Estimated by a model fitted to DFT

[surrogate HSE06] BN in F-43m, substitutional Zn on the B site paired with Be occupying one B site at nearest-neighbour distance (remark: shallow levels aren't counted): -1/-2 thermodynamic level (from VBM) = 2.1 eV
[ML-predicted HSE06] wurtzite GaN in P63mc, substitutional F on the N site next to C on the Ga sublattice (remark: shallow levels aren't counted): E(+1/0) − E_VBM = 3.17 eV
[ML-HSE06] α-Al2O3, nearest-neighbor pair of Ti substituting for Al and a Ta_Al substitution (remark: shallow levels aren't counted): transition level above valence band (-2/-3) = 7.82 eV
[surrogate HSE06] 4H-SiC, single Sn atom replacing C and Al substituting for Si side by side (remark: shallow levels aren't counted): 0/-1 thermodynamic level (from VBM) = 1.62 eV
[surrogate HSE06] monoclinic HfO2 in P21/c, N_O-N_i pair (remark: shallow levels aren't counted): energy of the +2/+1 transition above the valence band top = 2.11 eV